InAs/Al0.6875In0.3125As, pseudomorphic on In0.25Al0.75Sb(001) by ML-HSE06+SOC (remark: this method failed a lab check) => hole barrier from the first layer into the second 0.07 eV
cubic Ca (No. 229), Rh at infinite dilution by ML-r²SCAN => heat of solution from its element -0.28 eV